A fitted model's guesses for materials that may not exist

When ordered BaLaGa0.5Al0.5 (Ibam, no. 72) is calculated with ML-r²SCAN+rVV10, the colour parameter L* is 80.6.

We ran ML-r²SCAN+rVV10 on W(110) on BaWO4(001) (scheelite structure) (remark: this method failed a lab check) and found that its W_adh (upper limit 2 × metal surface energy) is 1.26 J/m².